- anti-CdI2-structured Nb2C (0001)/Os (0001) interface: ML-r²SCAN+rVV10 (remark: this method failed a lab check) work of separation 6.15 J/m²
- LaZr3Sc2Rh4Au2 [R3m], (10-11) surface: ML-r2SCAN work function 3.27 eV